Estimates for ideal, clean interfaces

Compound, Method, Remark, W_sep [J m⁻²]
cubic CuI(111)B with a hexagonal MgB2(0001) overlayer, ML-predicted r²SCAN+rVV10, this method failed a lab check: work of separation, 0.84
hexagonal ThNi2(0001) with a hexagonal Ti3Al(10-10) overlayer, ML-predicted r²SCAN+rVV10, -, 4.53